Approximate values: calculated results with some random noise added.

For 1L-bismuth oxychloride/1L-lanthanum oxybromide, the approximate r²SCAN+rVV10 with HSE06 band edges conduction band offset ΔEc (positive if lower in LaOBr) is -2.65 eV.
Using approximate hybrid DFT (HSE06), we find that the metastable (-3/-2) CTL below the CBM for O-site N next to O-site C in baddeleyite-type HfO₂ (remark: a level of C_O–N_O may be missing) is about 1.8 eV.
What does approximate r²SCAN with HSE06 band edges give for the φBp of crystalline Ti₃ZrN₄/a-Al₂O₃ (remark: a learned potential made the glass; doubtful)? about 5.2 eV.
The short answer is that the approximate hybrid DFT (HSE06) interface segregation energy with respect to a bulk-like site in In₀.₂₅Ga₀.₇₅N for Al in place of Ga or In at the interface of In0.25Ga0.75N on GaN(0001) (2.85×10¹⁴ per cm²) is about -0.02 eV.
